Neural-network predictions for real and hypothetical materials:

| crystal | space group | system | functional | ionization energy [eV] |
|---|---|---|---|---|
| Al15WO24 | R32 | (01-12) surface, from the bulk band edges | ML-r2SCAN | 4.53 |
| Pb₅I₃Br₅Cl₂ | Pnma, No. 62 | (100) face, from the bulk band edges | ML-HSE06 | 7.11 |
| RuSiP₃O₁₁ | R-3c, No. 167 | (11-20) face, from the bulk band edges | ML-r2SCAN | 7.73 |
| Ga₂TeS₂ | I4₁md, No. 109 | (100) face, from the bulk band edges | ML-r2SCAN+rVV10 | 5.74 |
| linnaeite (Co₃S₄) | - | (111) face, from the bulk band edges | ML-r2SCAN | 5.83 |
| SrMg₃Ga₂Sb₂Se₁₀ | Cc, No. 9 | (010) face, from the bulk band edges | ML-r2SCAN+rVV10 | 5.93 |
| Ag₂SnO₂S | Cmc2₁, No. 36 | (100) face, from the bulk band edges | ML-r2SCAN+rVV10 | 5.69 |
| Cu₂GaTiO₄ | P-3m1, No. 164 | (0001) face, from the bulk band edges | ML-r2SCAN+U | 4.79 |
| BeCoMnO₄ | Imma, No. 74 | (101) face, from the bulk band edges | ML-HSE06 | 5.06 |
| InAlSnF6 | Cm | (13-1) surface, from the bulk band edges | ML-r2SCAN+rVV10 | 6.11 |
| Ge2VO6 | P-1 | (01-1) surface, from the bulk band edges | ML-r2SCAN+rVV10 | 7.01 |
| Al₂As₂CO₆ | I23, No. 197 | (211) face, from the bulk band edges | ML-HSE06 | 7.74 |